Zr3ZnSn2(10-1) (No. 10) by ML-r2SCAN+rVV10 → E_surf 1.59 J/m^2
YH2 on an AlGaN2(0001) substrate by ML-r2SCAN with HSE06 band edges (remark: this method failed a lab check) → n-type SBH 0.80 eV
BeGaCrTiO6 (P-1) by ML-DFT (PBEsol) → static dielectric constant 17.8
Ba2Cu2Al(01-18) (No. 166) by ML-r2SCAN meta-GGA → work function φ 2.55 eV
melt-quenched amorphous C0.53H0.47 (mass density 2.296 g cm⁻³) by ML-r2SCAN+rVV10 (remark: a learned potential made the glass) → Young's modulus 307 GPa
δ-SrSiO3, aluminum on the silicon site (Al_Si) by ML-HSE06 hybrid DFT (remark: further charges may be stable) → E(0/−1) - E_VBM 1.05 eV
TiO2 (No. 136), neutral oxygen vacancy (V_O), O-rich conditions by ML-HSE06 hybrid DFT → E_f 5.20 eV
H22C29SeNCl3O3 (P21/c) by ML-r2SCAN+rVV10 → ΔEf -0.09 eV per atom